Estimated by a model fitted to DFT

Compound & Method & Remark & Ideal work of separation [J/m^2] \\
\hline
Zr$_{2}$InN(0001)/Bi$_{2}$O$_{2}$Se(112) interface & ML-predicted r²SCAN+rVV10 & this method failed a lab check: work of separation & 4.14 \\
TiW(110) [bcc (110)]/Mo(110) interface & ML-predicted r²SCAN+rVV10 & - & 6.53 \\
ThNi$_{2}$(10-11)/YZn(110) interface & ML-predicted r²SCAN+rVV10 & - & 2.63 \\
ThSe(100)/Ni$_{2}$Ge(100) interface & ML-predicted r²SCAN+rVV10 & - & 2.24 \\
Fm-3m Ir(100) on I-4 Zr3Te(110) & ML-predicted r²SCAN+rVV10 & - & 6.35 \\
Cr$_{5}$B$_{3}$(001)/Ca$_{2}$Ta$_{2}$O$_{7}$(100) interface & ML-predicted r²SCAN+rVV10 & this method failed a lab check: work of separation & 2.03 \\
NdS(100)/Hf$_{3}$Ge$_{2}$(110) interface & ML-predicted r²SCAN+rVV10 & - & 1.79 \\
RuAl(100)/BaS(100) interface & ML-predicted r²SCAN+rVV10 & this method failed a lab check: work of separation & 1.81 \\
CsS(010)/MgBr$_{2}$(0001) interface & ML-predicted r²SCAN+rVV10 & - & 0.17 \\
LaMg$_{2}$(111)/NbB$_{2}$(0001) interface & ML-predicted r²SCAN+rVV10 & - & 4.02 \\
Bi$_{2}$GeO$_{5}$(100)/Si$_{3}$Ge(112) [diamond structure (110)] interface & ML-predicted r²SCAN+rVV10 & - & 2.25 \\
CoPt(101)/RbErS$_{2}$(10-14) interface & ML-predicted r²SCAN+rVV10 & this method failed a lab check: work of separation & 1.25 \\
CoB(210)/SmRh(100) interface & ML-predicted r²SCAN+rVV10 & - & 3.9 \\
TaB$_{2}$(0001)/ZnGeP$_{2}$(101) interface & ML-predicted r²SCAN+rVV10 & this method failed a lab check: work of separation & 3.13 \\
Al(111)/GaSe(0001) [P6$_{3}$/mmc] interface & ML-predicted r²SCAN+rVV10 & this method failed a lab check: work of separation & 0.29 \\
Fm-3m Ag(111) on R-3c LaCuO3(11-20) & ML-predicted r²SCAN+rVV10 & - & 1.62 \\
BaAg$_{5}$(10-10)/Sb(0001) interface & ML-predicted r²SCAN+rVV10 & - & 0.94 \\
ThRh$_{3}$(100)/Hf$_{2}$Si(001) interface & ML-predicted r²SCAN+rVV10 & - & 6.32 \\
orthorhombic perovskite-type NaTaO$_{3}$(010) with a Ce(001) overlayer & ML-predicted r²SCAN+rVV10 & this method failed a lab check: a work of adhesion's change between two substrates & 1.13 \\
Sr$_{2}$TiO$_{4}$(001)/BaZrO$_{3}$(100) interface & ML-predicted r²SCAN+rVV10 & - & 1.15 \\
Fd-3m C(100) on Immm Na2PtO2(001) & ML-predicted r²SCAN+rVV10 & - & 1.14 \\
ThNi$_{2}$(0001)/hexagonal MoTe$_{2}$(0001) interface & ML-predicted r²SCAN+rVV10 & this method failed a lab check: work of separation & 1.42 \\
BiAlO$_{3}$(11-20)/Sr$_{3}$BiN(110) interface & ML-predicted r²SCAN+rVV10 & - & 1.45 \\
orthorhombic perovskite-type CaTiO$_{3}$(100) with a RuAl(110) overlayer & ML-predicted r²SCAN+rVV10 & this method failed a lab check: a work of adhesion's change between two substrates & 1.5 \\